Values estimated by a neural network for known or invented materials.

Calculations on monoclinic AlCaO3 (space group P2/m) with ML-HSE06 yield an estimated band gap of 4.8 eV.

With ML-r²SCAN+rVV10 with HSE06 band edges, we obtain for NaCl(001) (rock salt structure) with an Au(001) overlayer an electron barrier of 3.5 eV.

Calculations on orthorhombic Hf3SbN (space group Cmcm) with ML-PBEsol+SOC yield a phonon-limited resistivity at 300 K of 59 μΩ cm.

Calculations on amorphous Hf0.8Ga0.2O1.9 on InAs with ML-r²SCAN with hybrid band edges (remark: a learned potential made the glass; this method failed a lab check) yield an electron barrier of 3.2 eV.

Calculations on a (21-30) slab of hexagonal SrAlSbO (space group P63mc) with ML-RPBE yield an adsorption energy of H by RPBE of 0.2 eV.

Calculations on BaMgFe4O7 (space group Cc) with ML-r²SCAN+U yield an estimated band gap of 1.5 eV.

Calculations on orthorhombic Ti3InN (space group Pmm2) with ML-PBEsol yield a phonon-limited resistivity at 300 K of 56 μΩ cm.

Calculations on the (114) surface of OsIrZnAl2 (space group I4mm) with ML-r2SCAN yield a surface energy of 2.1 J/m2.

Calculations on tetragonal CaMnZr2O6 (space group P42mc) (at 300 K) with ML-r²SCAN+U yield an isotopically pure lattice thermal conductivity of 4 W/(m K).

Calculations on I4/mcm TiSb2(110) on Pmc21 AlGaN2(100) [wurtzite (11-20)] with ML-r²SCAN+rVV10 with HSE06 band edges (remark: this method failed a lab check) yield an electron barrier of 1.7 eV.

Calculations on the Pd5B2/Si(100) contact, with segregated In with ML-r2SCAN yield an interface energy of 0.2 J/m².

With ML-r²SCAN+rVV10, we obtain for an isolated Mo solute atom in Bi-II a heat of solution from its element of 2.7 eV.